{"compound": "Fm-3m HfC(100)/I4mm Pb2ZrTiO6(110) [perovskite (100)] interface", "method": "ML-r2SCAN+rVV10", "remark": "this method failed a lab check", "separation work [J/m^2]": 1.99}
{"compound": "triclinic Sc2In3Te5H5O25", "space_group": "P-1, #2", "method": "ML-r²SCAN", "bulk elastic modulus [GPa]": 84}